Neural-network predictions for real and hypothetical materials (not simulated directly):

Ni(BrO3)2 [Pa-3]
functional: ML-r²SCAN+U
F_vib(200 K): 55.5 meV per atom

RbHoW2O8 [C2/c]
functional: ML-r²SCAN
F_vib(200 K): 54.2 meV per atom

La3YAl4S12 [P1]
functional: ML-r²SCAN+rVV10
F_vib(200 K): 25.1 meV per atom

Zn₂Fe₃RhO₈ [Cm, monoclinic]
functional: ML-r²SCAN+U
F_vib(200 K): 56.9 meV per atom

Zr6CoP4Pd3 [Pm]
functional: ML-r²SCAN
F_vib(200 K): 18.0 meV per atom

LiO₃ (lithium ozonide) [Imm2, orthorhombic]
functional: ML-r²SCAN
F_vib(200 K): 62.6 meV per atom

ScTa4Ga2FeGe2Pt2 [I-42d]
functional: ML-r²SCAN
F_vib(200 K): 10.8 meV per atom

CsBaPO₄ [Pnma, orthorhombic]
functional: ML-r²SCAN+U
F_vib(200 K): 50.8 meV per atom

MgBi2 [Pna21]
functional: ML-r²SCAN
F_vib(200 K): -24.9 meV per atom

YCoO₃ (yttrium orthocobaltite) [Pnma, orthorhombic]
functional: ML-r²SCAN+U
F_vib(200 K): 63.7 meV per atom

Rb₃Y₂Cl₉ [R3̄c, rhombohedral]
functional: ML-r²SCAN+rVV10
F_vib(200 K): -13.1 meV per atom

TiIrO₄ [C222, orthorhombic]
functional: ML-r²SCAN
F_vib(200 K): 64.1 meV per atom